Every entry in this file is a machine-learned estimate of what the listed functional would return, not a calculated or measured result. Some random noise has been added.

Surrogate r2SCAN segregation energy (negative when the best interface site is more stable than a site inside the semiconductor) for the Zn interstitial at an interface site in the Au/Si(001) stack (remark: an idealized interface): about -2.31 eV.
Using surrogate r2SCAN, we find that the segregation energy (negative when the best interface site is more stable than a site inside the semiconductor) for Sn substituting for Si at the Si(001) face beneath a layer of Nb4N5 (relaxed from COD 1539323) (remark: an idealized interface) is -0.3 eV.
The value we adopt for the surrogate r2SCAN interface segregation energy (referenced to the dopant inside the semiconductor, negative if the best interface site attracts it) of a single W interstitial at the interface of Si(001) with an overlayer of Er2Pt (remark: an idealized interface) is -2.6 eV.
The short answer is that the surrogate r2SCAN bulk-to-interface transfer energy (dopant energy at the best interface site minus that in the semiconductor) for the Mg-on-Ge substitution at the interface of Lu3Si5 on Ge(111) (remark: an idealized interface) is about -2.3 eV.
In the case of the Ni_i defect located at the SiGe(001)/Ti boundary (remark: an idealized interface), the dopant segregation energy (positive if the dopant prefers the semiconductor interior to every interface site) from surrogate r2SCAN is about -1.7 eV.
The surrogate r2SCAN data give the interface segregation energy for the Zn_Ge substitutional defect located at the Ge(001)/La3Se4 (relaxed from COD 1537932) boundary (remark: an idealized interface) as -0.8 eV.
Property: best-site segregation energy; system: Zn substituting for Ge at the plane of contact between V3Ir and Ge(001) (remark: an idealized interface); surrogate r2SCAN value: -0.82 eV.
With surrogate r2SCAN, the energy of segregation (dopant at the optimal interface site minus dopant in the semiconductor) for a single S interstitial at the boundary between Si(110) and a film of PtSn4 (relaxed from COD 1522862) (remark: an idealized interface) is about -1.43 eV.
The surrogate r2SCAN value of the interface segregation energy (lowest-energy interface site minus semiconductor bulk site) for La (fcc) on Si(111) with interstitial Ta at the interface (remark: an idealized interface) is -1.0 eV.
Note on the O_i defect at the boundary between SiGe(110) and a film of TiRh3 (relaxed from COD 1537861) (remark: an idealized interface): bulk-to-interface transfer energy (dopant energy at the best interface site minus that in the semiconductor) with surrogate r2SCAN is -0.4 eV.
The surrogate r2SCAN segregation energy (negative when the best interface site is more stable than a site inside the semiconductor) for the W/Si(110) heterointerface hosting As on a host lattice site (remark: an idealized interface) is -0.87 eV.
The short answer is that the surrogate r2SCAN segregation energy for the K/Si(001) heterointerface hosting the Al_i defect (remark: an idealized interface) is about -1.67 eV.
Result for P at a site normally held by Si at the SiGe(110) face beneath a layer of Hf4CuSi4 (remark: an idealized interface), surrogate r2SCAN level, segregation energy (dopant energy at the best interface site minus that inside the semiconductor): about -1.4 eV.
For a system consisting of ZrVSi on SiGe(001) with one Na atom in an interstitial position at the interface (remark: an idealized interface), the surrogate r2SCAN minimum segregation energy (interface minus semiconductor interior, at the most favourable site) is about -0.7 eV.
In surrogate r2SCAN, the dopant segregation energy (best interface site relative to the semiconductor interior, negative if the interface is preferred) associated with Ta at an interstitial site at the junction of Mg and Ge(001) (remark: an idealized interface) is -2.23 eV.
As for an extra Cu atom between lattice sites at the interface of SiGe(001) with an overlayer of Re (remark: an idealized interface), the interface segregation energy (lowest-energy interface site minus semiconductor bulk site) with surrogate r2SCAN comes out at -1.2 eV.
At the surrogate r2SCAN level, the interface segregation energy (lowest-energy interface site minus semiconductor bulk site) for an extra Ti atom between lattice sites at the interface of Si(001) with an overlayer of ScNiSi (relaxed from COD 1523283) (remark: an idealized interface) is -1.35 eV.
